These calculated values have been blurred a little, so none is exact

Task: estimate the approximate r2SCAN result for Pt migration by the interstitial mechanism in SiC (F-43m) (3C, charge 0).
Answer: hopping barrier for long-range diffusion (in all three dimensions) 2.14 eV

Q: What does approximate HSE06 give for W at a site normally held by Hf paired with substitutional S on the O site at nearest-neighbour distance in monoclinic HfO2 (remark: a level of S_O–W_Hf may be missing)?
A: The transition level above valence band (+4/+2) is 1.62 eV.

Q: What does approximate HSE06 give for an interstitial H atom paired with a vacancy left by a missing Si atom at nearest-neighbour distance in beta-Si3N4 (remark: the host may rearrange around v_Si–H_i(+1); v_Si can rearrange into a lower defect)?
A: The pair binding energy for a Fermi level at the valence band's top is 1.7 eV.

Task: estimate the approximate HSE06 result for a nearest-neighbor pair of a hydrogen interstitial and carbon substituting for oxygen in alpha-Al2O3 (R-3c).
Answer: transition level above valence band (0/-1) 3.6 eV

Task: estimate the approximate HSE06 result for B on Si's site next to F on O's site in zircon-type HfSiO4.
Answer: binding energy of the pair in charge state +1 0.38 eV

Q: What does approximate HSE06 give for the 1NN complex of substitutional Si on the Ga site with the Si-on-As substitution in zinc-blende GaAs (F-43m)?
A: The binding energy of the 0 complex is 0.52 eV.

Task: estimate the approximate HSE06 result for C on N's site next to Y on Al's site in wurtzite AlN (P63mc).
Answer: binding energy (positive if they attract) (C_N(+3) + Y_Al(0) → C_N–Y_Al(+3)) 1.8 eV

Q: What does approximate HSE06 give for interstitial Cu atoms [+1] in SnO (tetragonal)?
A: The migration barrier (within the (0 0 1) plane) is 0.64 eV.

Q: What does approximate HSE06 give for a complex of a Te atom occupying a Si site and substitutional Zn on the Si sublattice in c-Si?
A: The energy lowering upon pairing, Te_Si(+2) + Zn_Si(-2) → Te_Si–Zn_Si(0) is 2.68 eV.

Q: What does approximate HSE06 give for the Sn_In-O_i pair in InGaZnO4 (P2/m) (an ordered alloy) (remark: Sn_In–O_i(-1) is lower with its parts further apart)?
A: The +1/-1 charge-state transition energy above the VBM is 2.62 eV.

Task: estimate the approximate HSE06 result for the Cl-on-O substitution immediately neighbouring Al substituting for Zn in wurtzite ZnO (P63mc).
Answer: Fermi-level-dependent binding energy at mid-gap -0.67 eV

Q: What does approximate HSE06 give for a Ca_Zr substitution paired with Y on the Zr site in monoclinic ZrO2 (P21/c) (remark: the host may rearrange around Ca_Zr–Y_Zr(-1); the host may rearrange around Ca_Zr(0))?
A: The binding energy of the -1 complex is 0.56 eV.

Task: estimate the approximate HSE06 result for the Al_C-C_i pair in diamond.
Answer: defect-pair binding energy for Al_C(-1) + C_i(+1) → Al_C–C_i(0) 2.89 eV

Task: estimate the approximate r2SCAN result for Ca(i) with charge +2 in zinc-blende ZnS.
Answer: long-range migration barrier (in all three dimensions) 1.25 eV

Q: What does approximate r2SCAN give for migration of interstitial Cl in GaN (P63mc) (wurtzite, charge +1)?
A: The kinetic barrier to long-range diffusion (in all three dimensions) is 0.84 eV.

Q: What does approximate HSE06 give for the Re_W-V_W complex in 2H-WSe2 (remark: at or just beyond a band edge in HSE06)?
A: The +1/0 level, VBM-referenced is 0.5 eV.

Q: What does approximate HSE06 give for Na substituting for Mg paired with Ti at a site normally held by Mg at nearest-neighbour distance in rock-salt MgO?
A: The ε(+1/0) above the valence band maximum is 3.64 eV.

Q: What does approximate HSE06 give for a Be_B substitution paired with substitutional beryllium on the boron sublattice in zinc-blende BAs?
A: The binding energy associated with Be_B(-1) + Be_B(-1) + 2 h⁺ → Be_B–Be_B(0) is 0.13 eV.

Task: estimate the approximate r2SCAN result for Ge_int carrying total charge +4 in SrTiO3 (tetragonal).
Answer: rate-limiting migration barrier (in all three dimensions) 0.6 eV

Task: estimate the approximate HSE06 result for Y on the Zr sublattice next to C occupying one O site in HfZrO4 (Pc) (an ordered alloy) (remark: C_O–Y_Zr(+5) has rearranged away from the named sites; C_O–Y_Zr(+5) may not be converged; the host may rearrange around C_O(+6); C_O(+6) may not be converged).
Answer: complex binding energy for total charge +5 0.86 eV

Task: estimate the approximate HSE06 result for the Hf_Ga substitutional defect directly beside In on the Ga sublattice in beta-Ga2O3.
Answer: binding energy (Fermi level at the host's own trapped hole's level) 0.18 eV

Task: estimate the approximate HSE06 result for the Si-on-In substitution in the first coordination shell of substitutional Mg on the In site in bixbyite In2O3.
Answer: transition level for +1/0 relative to the VBM 0.31 eV

Q: What does approximate HSE06 give for a nearest-neighbor pair of substitutional nitrogen on the oxygen sublattice and a N_O substitution in rhombohedral LaAlO3?
A: The (+2/+1) level measured from the valence band maximum is 1.95 eV.

Task: estimate the approximate r2SCAN result for Cl(O) diffusing via V(O) carrying total charge +3 in LiTaO3 (R3c) (rhombohedral) (remark: The guest and the vacancy have formal charges of one sign, so they may repel, and be kept together only by the definition).
Answer: diffusion barrier (within the (0 0 1) plane) 1.28 eV

Task: estimate the approximate HSE06 result for Si replacing a Ga atom paired with the In vacancy in CuAu-I ordered InGaAs2 (P-4m2) (an ordered alloy) (remark: Si_Ga–v_In(-2) can rearrange into a lower defect; Si_Ga–v_In can rearrange into a lower defect; v_In can rearrange into a lower defect).
Answer: binding energy (positive if they attract) (Si_Ga(+1) + v_In(-2) + e⁻ → Si_Ga–v_In(-2)) 0.52 eV

Task: estimate the approximate HSE06 result for the B_Si-Li_i pair in alpha-quartz SiO2 (P3221).
Answer: ε(+1/0) referenced to the valence band edge 0.45 eV

Q: What does approximate r2SCAN give for vacancy-assisted Cr on Pt sites (with V_Pt) in Pt (Fm-3m) (fcc) (remark: In r2SCAN the guest polarises the host, so that the supercell has 14 Bohr magnetons at the lowest form, and 8 at the saddle)?
A: The migration enthalpy (in all three dimensions) is 1.26 eV.

Task: estimate the approximate HSE06 result for the N_O-V_O pair in A-La2O3 (remark: a level of N_O–v_O may be missing).
Answer: transition level for +1/0 relative to the VBM 3.81 eV

Q: What does approximate HSE06 give for the Y monovacancy with N on the O sublattice as its nearest neighbour in bixbyite Y2O3?
A: The thermodynamic 0/-3 level above the valence band is 3.39 eV.